Calculated results with some random noise added

α-quartz GeO2 (P3_121, trigonal), As interstitial migration, 3+ charge state; approximate r2SCAN; energy barrier for migration along [0 1 0] 0.77 eV
AlAs, v_{As}-mediated P_{As} diffusion, 1+ charge state; approximate HSE06 (remark: The lowest form's or the saddle's largest moves, in the smaller cell and then in HSE06, add up to over 0.8 Å, so HSE06's value is less sure); migration energy (Em) for three-dimensional transport 2.13 eV
monoclinic HfO2 (P2_1/c, monoclinic), Pd interstitial migration, 2+ charge state; approximate r2SCAN; barrier to migration along the (1 0 0) plane 3.25 eV
ordered crystalline InGaZnO4 (P2/m, monoclinic), P interstitial migration, 5+ charge state; approximate r2SCAN (remark: In r2SCAN a form with the displaced host atom further from the guest, or the host further rearranged, lies up to 0.3 eV below the lowest compact form); energy barrier for migration along [0 1 0] 2.06 eV
rutile SnO2 (P4_2/mnm, tetragonal), Au interstitial migration, 3+ charge state; approximate r2SCAN; energy barrier for migration along [0 0 1] 1.46 eV